Machine-learning estimates, not calculations

CuAu(101)/B-terminated aluminium diboride-structured AlB₂(0001) interface by ML-estimated r2SCAN+rVV10 (remark: this method has passed no lab check, and failed one on pairs that react) → work of separation 2.35 J m-2
MoB₂(101̄4) (R3̄m) on an YSi₂(101̄0) (P6/mmm) substrate by ML-estimated r2SCAN+rVV10 → work of separation 2.39 J m-2
YRh₂(111) (Fd3̄m) on a LaAlO₃(101̄1) (R3̄c) substrate by ML-estimated r2SCAN+rVV10 (remark: this method failed a lab check: work of separation) → work of separation 2.19 J m-2
Al(001)/orthorhombic perovskite-structured LaInO₃(001) interface by ML-estimated r2SCAN+rVV10 (remark: this method failed a lab check: a work of adhesion's change between two substrates) → work of separation 2.14 J m-2
Zr₅Al₃C(101̄0) (P6₃/mcm) on a ZrRu(110) (Pm3̄m) substrate by ML-estimated r2SCAN+rVV10 → work of separation 4.26 J m-2
Fm-3m VN(100) on P63mc GaN(10-10) by ML-estimated r2SCAN+rVV10 (remark: this method failed a lab check: work of separation) → work of separation 1.59 J m-2
I4/mmm Mn2Au(103) on Im-3m W(100) by ML-estimated r2SCAN+rVV10 → work of separation 3.97 J m-2
I-42d CuAlS2(101) on Fm-3m KCl(100) by ML-estimated r2SCAN+rVV10 → work of separation 0.31 J m-2
CoSi(100) (P2₁3) on a BAsO₄(100) (I4̄) substrate by ML-estimated r2SCAN+rVV10 (remark: this method failed a lab check: work of separation) → work of separation 0.6 J m-2
RuAl(100) (Pm3̄m) on a Cu₃TaTe₄(100) (P4̄3m) substrate by ML-estimated r2SCAN+rVV10 (remark: this method failed a lab check: work of separation) → work of separation 2.79 J m-2
Sn(110) (I4₁/amd) on a SrTa₄O₁₁(101̄2) (P6₃22) substrate by ML-estimated r2SCAN+rVV10 (remark: this method failed a lab check: work of separation) → work of separation 0.93 J m-2
YB₆(110) (Pm3̄m) on an InGaP₂(100) (P4̄m2) [zincblende (110)] substrate by ML-estimated r2SCAN+rVV10 (remark: this method failed a lab check: work of separation) → work of separation 1.9 J m-2
Fd-3m Bi2Ir2O7(111) on C2/c YNbO4(22-1) by ML-estimated r2SCAN+rVV10 (remark: this method failed a lab check: work of separation) → work of separation 1.6 J m-2
P4/mbm Mo3B2(100) on I4/mmm Dy2O2Te(101) by ML-estimated r2SCAN+rVV10 (remark: this method failed a lab check: work of separation) → work of separation 2.02 J m-2
ZrH₂(101) (I4/mmm) on a Zr₃O(112̄3) (R3̄c) substrate by ML-estimated r2SCAN+rVV10 → work of separation 2.35 J m-2
LaPb₃(100) (Pm3̄m) on a TiB(001) (Pnma) substrate by ML-estimated r2SCAN+rVV10 → work of separation 2.29 J m-2
HoTl(100) (Pm3̄m) on a Ta(100) (Im3̄m) substrate by ML-estimated r2SCAN+rVV10 → work of separation 3.26 J m-2
LiTl(100) (Pm3̄m) on a ZrO₂(100) (P4₂/nmc) substrate by ML-estimated r2SCAN+rVV10 (remark: this method failed a lab check: work of separation) → work of separation 1.69 J m-2
Rh(111) on Mo2C(111) (ζ-Fe2N structure) by ML-estimated r2SCAN+rVV10 (remark: this method has passed no lab check, and failed one on pairs that react) → work of separation 4.14 J m-2
Pm-3m TmAu(111) on P-31c Ti6O(0001) by ML-estimated r2SCAN+rVV10 → work of separation 3.19 J m-2
As₂S₃(010) (P2₁/c) on a K₂PdCl₄(201) (P4/mmm) substrate by ML-estimated r2SCAN+rVV10 → work of separation 0.19 J m-2
NbFeSb(110) (F4̄3m) on a LaCuOSe(100) (P4/nmm) substrate by ML-estimated r2SCAN+rVV10 → work of separation 1.58 J m-2
Pt3Sn(111) on N-ended Ti3AlN(001) (antiperovskite structure) by ML-estimated r2SCAN+rVV10 (remark: this method has passed no lab check, and failed one on pairs that react) → work of separation 3.38 J m-2
Rh(111) on W2C(101) (ζ-Fe2N structure) by ML-estimated r2SCAN+rVV10 (remark: this method has passed no lab check, and failed one on pairs that react) → work of separation 4.86 J m-2
Li(110) (Im3̄m) on a Co(101̄0) (P6₃/mmc) substrate by ML-estimated r2SCAN+rVV10 → work of separation 2.35 J m-2
InTe(111) (Fm3̄m) on a Ba₃MgNb₂O₉(0001) (P3̄m1) substrate by ML-estimated r2SCAN+rVV10 (remark: this method failed a lab check: work of separation) → work of separation 0.92 J m-2
Sr₃V₂O₈(011̄2) (R3̄m) on a Cu₃VS₄(110) (P4̄3m) substrate by ML-estimated r2SCAN+rVV10 → work of separation 1.03 J m-2
P4132 Ta3Al2C(110) on Pm-3m SrMg(110) by ML-estimated r2SCAN+rVV10 → work of separation 2.33 J m-2
Fm-3m LaH2(110) on P21/c Ca3WO6(001) by ML-estimated r2SCAN+rVV10 (remark: this method failed a lab check: work of separation) → work of separation 1.25 J m-2
P6/mmm LaGa2(10-12) on Pm-3m CuAu3(100) by ML-estimated r2SCAN+rVV10 → work of separation 2.8 J m-2
Pmmn RuB2(100) on Fm-3m Cu(110) by ML-estimated r2SCAN+rVV10 → work of separation 3.52 J m-2
Ti₂N(111) (P4₂/mnm) on a Pa(110) (I4/mmm) substrate by ML-estimated r2SCAN+rVV10 → work of separation 3.74 J m-2